None of the values below was calculated or measured; each is a machine-learned estimate of what the named method would yield. Some random noise has been added.

The table lists the ML-predicted r²SCAN segregation energy (final minus initial energy as the dopant leaves the semiconductor interior for the best interface site) for the lithium interstitial at the boundary between Si(001) and a film of amorphous ErLaO3 (remark: an idealized interface; a learned potential made the glass) as about -2.0 eV.
Within the ML-predicted r²SCAN approximation, the segregation energy per atom (most stable interface position minus a position inside the semiconductor) for one tellurium atom in place of a host Ge atom in the interfacial region of V3Si/Ge(110) (remark: an idealized interface) takes the value -1.9 eV.
In ML-predicted r²SCAN, the interfacial segregation energy (energy at the preferred interface site, taking the semiconductor interior as zero) associated with the aluminum interstitial at the interface that Si(001) forms with Cr3Ga (remark: an idealized interface) is about -2.35 eV.
The predicted segregation energy (energy change on moving the dopant from inside the semiconductor to its most stable interface site) for the carbon-on-Si substitution at the Si(001) face beneath a layer of ScGe (CrB type) (remark: an idealized interface), using ML-predicted r²SCAN, is -0.71 eV.
The ML-predicted r²SCAN value of the segregation energy for an interface between ScIr and Si(110) containing indium substituting for Si (remark: an idealized interface) is about -1.0 eV.
Property: segregation energy per atom (most stable interface position minus a position inside the semiconductor); system: the platinum interstitial at the plane of contact between ZrSi2 (C49) and Si(110) (remark: an idealized interface); ML-predicted r²SCAN value: -2.5 eV.
ML-predicted r²SCAN puts the best-site segregation energy for the Pt_i defect at the boundary between Si(111) and a film of BaGe (relaxed from COD 2311050) (remark: an idealized interface) at about -1.4 eV.
For one molybdenum atom in an interstitial position at the interface between ReSi and Si(111) (remark: an idealized interface), ML-predicted r²SCAN gives the dopant segregation energy (positive if the dopant prefers the semiconductor interior to every interface site) as -2.5 eV.
Result for magnesium on a host lattice site located at the Ge(110)/CoSi2 boundary (remark: an idealized interface), ML-predicted r²SCAN level, segregation energy (final minus initial energy as the dopant leaves the semiconductor interior for the best interface site): -1.9 eV.
For a system consisting of phosphorus substituting for Si in the interfacial region of amorphous Al2Ti2O7/Si(001) (remark: an idealized interface; a learned potential made the glass), the ML-predicted r²SCAN dopant segregation energy (positive if the dopant prefers the semiconductor interior to every interface site) is -1.20 eV.
Within the ML-predicted r²SCAN approximation, the segregation energy per atom (most stable interface position minus a position inside the semiconductor) for a single sulfur interstitial at the Si(001) face beneath a layer of Cd (hcp) (remark: an idealized interface) takes the value -3.1 eV.
In the case of a single carbon atom replacing Si placed at the ZrPt3-on-SiGe(110) interface (remark: an idealized interface), the interfacial dopant segregation energy from ML-predicted r²SCAN is -0.4 eV.
Here the interfacial dopant segregation energy for the boron interstitial at an interface site in the CoAl/Si(001) stack (remark: an idealized interface) is given by ML-predicted r²SCAN as about -3.9 eV.
ML-predicted r²SCAN | the indium-on-Si substitution at the ScRu (relaxed from COD 1523180)/Si(111) interface (remark: an idealized interface) | dopant segregation energy | about -1.9 eV
For niobium at an interstitial site at an interface site in the Sb/Si(110) stack (remark: an idealized interface), we find the ML-predicted r²SCAN energy of segregation (dopant at the optimal interface site minus dopant in the semiconductor) to be -0.4 eV.
ML-predicted r²SCAN predicts the bulk-to-interface transfer energy (dopant energy at the best interface site minus that in the semiconductor) for the ZrCr2/Si(001) interface with substitutional selenium on the Si site (remark: an idealized interface) to be about -1.9 eV.
